Machine-learning estimates, not calculations

At the surrogate r2SCAN+rVV10 level, P63/mmc Ta3AlC2(0001) on Pm-3m Pd3Sn(100) shows a work of separation per unit area of 4.9 J m⁻². At the surrogate r2SCAN+rVV10 level, Mo (110) [Im3̄m]/TbZn (111) [Pm3̄m] shows a work of separation per unit area of 3.5 J m⁻². According to surrogate r2SCAN+rVV10, VTc (100) [Pm3̄m]/Ir₃Si (001) [I4/mcm] has a work of separation per unit area of 6.1 J m⁻². At the surrogate r2SCAN+rVV10 level, SiS₂ (100) [Ibam]/SnS₂ (0001) [P3̄m1] shows a work of separation per unit area of 0.1 J m⁻². At the surrogate r2SCAN+rVV10 level, Y(0001) on LaScO3(001) (orthorhombic perovskite structure) (remark: this method failed a lab check: a work of adhesion's change between two substrates) shows an interface separation energy of 2 J m⁻². According to surrogate r2SCAN+rVV10, NbGe₂ (0001) [P6₂22]/ZrRu (100) [Pm3̄m] has a work of separation per unit area of 4.2 J m⁻². At the surrogate r2SCAN+rVV10 level, Pm-3m LiTl(110) on Fm-3m Al(110) shows a work of separation per unit area of 1.3 J m⁻². At the surrogate r2SCAN+rVV10 level, Zr₅Te₄ (100) [I4/m]/FePt (100) [P4/mmm] shows a work of separation per unit area of 2.8 J m⁻². According to surrogate r2SCAN+rVV10, Si (110) [Fd3̄m]/CaMg₂As₂ (0001) [P3̄m1] has a work of separation per unit area of 1.1 J m⁻². At the surrogate r2SCAN+rVV10 level, the YB-terminated YB₂ (112̄1)–Cu₃Au (111) interface (remark: this method has passed no lab check, and failed one on pairs that react) shows an interface separation energy of 2.8 J m⁻². At the surrogate r2SCAN+rVV10 level, P63mc Ru7B3(10-10) on P63mc MgTe(10-10) (remark: this method failed a lab check: work of separation) shows a work of separation per unit area of 2 J m⁻². At the surrogate r2SCAN+rVV10 level, I4/mcm Mo5Ge3(100) on Cmc21 MoP2(010) shows a work of separation per unit area of 2 J m⁻². At the surrogate r2SCAN+rVV10 level, SiO₂ (110) [I4̄2d]/LiOH (001) [P4/nmm] shows a work of separation per unit area of 2.1 J m⁻². According to surrogate r2SCAN+rVV10, P63/mmc Zr(10-10) on Fd-3m LaRh2(111) has a work of separation per unit area of 3.4 J m⁻². According to surrogate r2SCAN+rVV10, Fm-3m NdSe(100) on P21/c NdS2(100) (remark: this method failed a lab check: work of separation) has a work of separation per unit area of 1.5 J m⁻². According to surrogate r2SCAN+rVV10, Nb₂Se (001) [C2/m]/Ti (101̄1) [P6₃/mmc] has a work of separation per unit area of 2.6 J m⁻².